Estimates, from a fitted model

# ML-estimated energy of formation [eV atom⁻¹]
barium yttrium oxide (Ba2YO4) (I4_1/a, #88) is -3.2
Ru2Yb is -0.26
hafnium silicide (HfSi3) is -0.46
Zn0.6Mn0.4Ga2Se4 is -0.8
platinum bromide (PtBr4) is -0.36
potassium tin fluoride (K2SnF6) is -3.0
Rb4P3Se2Cl21 is -1.1
nickel arsenide (Ni3As) is -0.32
potassium germanide (KGe3) is -0.15
gallium boride (Ga3B) is -0.02
iron bromide (Fe4Br11) is -0.68
strontium hafnium zirconium oxide (SrHf0.9Zr0.1O3) is -3.7
lithium silver oxide (LiAgO) is -1.1
Sr(AlH4)2 is -0.24
HfAl2.8Zn0.2 is -0.41
Ag-Zn compound Ag2Zn11 is -0.07
Na3Ce3CdCo2Se10 is -1.4
chromium iron oxide (Cr2.18Fe0.82O4) is -2.2
Zr-Ga compound Zr2Ga5 is -0.58
La-Tl compound La5Tl4 is -0.49
holmium antimonide (Ho3Sb4) is -1.0
LuSi2Cu is -0.55
P2Si2O is -1.0
potassium platinum fluoride (K2PtF4) is -2.3
BaSO3 (P2_1/m, #11) is -2.5
Pr3GeBr3 is -1.7
RuSe0.6S1.3 is -0.66
Ho2TeO6 is -2.9
Er2Cd2O5 is -2.7
Ho(SeO3)Br is -2.2
Sr2C(NF)2 is -2.3
Ni-Pd compound NiPd3 is -0.04